Approximate values: calculated results with some random noise added.

In the approximate HSE06 hybrid DFT description of a Sc_Al-Be_Al pair in AlN, the binding energy (positive if they attract) (between neutral defects) is 0.21 eV.
Checked the approximate r2SCAN meta-GGA upper bound on the migration barrier (in all three dimensions) for Si hopping between interstitial positions in wurtzite BeO (net charge +4) (remark: In r2SCAN another form that isn't compact lies up to 0.5 eV below the one that the barrier counts from) and got 2.78 eV.
What does approximate HSE06 hybrid DFT give for the binding energy (positive if they attract) (between neutral defects) of a H_i-P_Si pair in β-Si3N4? about 3.24 eV.
With exchange and correlation described by approximate r²SCAN with hybrid band edges, the electron barrier for amorphous Si0.9B0.1O0.78N0.78 on 4H-SiC (remark: a learned potential made the glass; this method failed a lab check: barrier for electrons) is 1.7 eV.
Approximate r²SCAN+rVV10 with HSE06 band edges puts the hole barrier from the lower sheet into the upper for a PdSe2/PtS2 heterobilayer (remark: this method failed a lab check: barrier for holes) at about -1.0 eV.
